Task: estimate the ML-r²SCAN+rVV10 result for tin diselenide (0001) grown on aluminum antimonide (110) (remark: this method failed a lab check).
Answer: work of separation 0.4 J/m²

Q: What does ML-r²SCAN+U+rVV10 give for the Fe2Se(SbSe3)4(0 0 1) surface (No. 15)?
A: The surface energy is 0.2 J/m².

Task: estimate the ML-r²SCAN result for Mg3Ga10Sn3P16 (No. 218).
Answer: estimated band gap 1.7 eV

Task: estimate the ML-r²SCAN+rVV10 result for C6H20N3O8P (No. 4).
Answer: mean electron mass 11 electron masses

Q: What does ML-r²SCAN give for the (010) surface of Zn2AgPO4 (Pmn21)?
A: The surface energy is 0.6 J/m².

Task: estimate the ML-GGA-PBEsol result for the LuFe2Zn4(1 1 0) surface (No. 139).
Answer: work function 4.2 eV

Q: What does ML-r²SCAN give for BiTi2N2 (I4/mmm)?
A: The shear modulus is 41 GPa.

Q: What does ML-r²SCAN+rVV10 give for glassy Te-Ga-Al-As (38 at.% Ga, 20 at.% Al and 2 at.% As, balance Te) (remark: a learned potential made the glass)?
A: The Young's modulus is 47 GPa.

Q: What does ML-r²SCAN with HSE06 band edges give for the titanium monoantimonide–zinc telluride (001) interface (remark: this method failed a lab check)?
A: The electron barrier is 1.2 eV.

Q: What does ML-r²SCAN+rVV10 give for monolayer GaSe on Au(110)?
A: The unrelaxed work of separation is 0.6 J/m².

Task: estimate the ML-r²SCAN result for the dihafnium silicide–zinc telluride (001) interface.
Answer: interface energy 0.8 J/m²

Task: estimate the ML-r²SCAN+rVV10 result for Bi3AsS3 (P21/m) (remark: without LO-TO splitting).
Answer: top optical phonon 274 cm⁻¹

Task: estimate the ML-r²SCAN result for Y17Fe8Ga7 (I-43m).
Answer: shear modulus 32 GPa

Q: What does ML-r²SCAN+rVV10 with HSE06 band edges give for the nickel disilicide (110)/lithium triborate (100) interface (remark: this method failed a lab check)?
A: The electron barrier is 3.0 eV.

Task: estimate the ML-r²SCAN result for the (112) surface of SrLa2SnN (P4/mmm).
Answer: adsorption energy of S by r2SCAN -3.5 eV

Task: estimate the ML-r²SCAN with HSE06 band edges result for N on S's site in Ir2S3 (Pbcn) (in the growth that favours it most) (remark: further charges may be stable).
Answer: formation energy with Fermi level in mid gap 3.0 eV

Task: estimate the ML-r²SCAN result for glassy aluminum scandium magnesium oxide (Al0.49Sc0.43Mg0.08O1.46) (remark: a learned potential made the glass).
Answer: estimated gap with tail states 4.1 eV

Task: estimate the ML-r²SCAN result for the (011) surface of Cs2P3 (Fddd).
Answer: ionization potential 2.5 eV

Q: What does ML-HSE06+SOC give for In0.75Al0.25As0.9375P0.0625/GaAs0.5Sb0.5 on InAs(001) (remark: this method failed a lab check)?
A: The hole barrier from the first layer into the second is -0.5 eV.

Task: estimate the ML-r²SCAN+rVV10 result for amorphous Zr72Sr28 oxide (remark: a learned potential made the glass).
Answer: density 5.1 g/cm³

Task: estimate the ML model of a dielectric-dependent hybrid+SOC result for the β-AlIn0.5Ga0.5O3/β-Al0.75Ga1.25O3 heterojunction, strained to β-Al0.5Ga1.5O3 (−201) (remark: this method failed a lab check).
Answer: hole barrier from the first layer into the second 0.4 eV

Q: What does ML-r²SCAN give for the MnNi5Zn(0 0 1) surface (No. 2)?
A: The adsorption energy of CH3 by r2SCAN is 0.5 eV.

Task: estimate the ML-r²SCAN result for the MgZn3S4(2 1 1) surface (No. 215).
Answer: surface energy 0.8 J/m²

Task: estimate the ML-r²SCAN result for nitrogen substituting for oxygen (N_O) in SnO2 (No. 136) (remark: further charges may be stable).
Answer: transition level above valence band (0/-1) 2.5 eV